ML estimates (not first-principles results)

* interface between Pd(111) and lithiophosphate-type Li3PO4(110): ML-r²SCAN+rVV10 with HSE06 band edges n-type Schottky barrier height 5.18 eV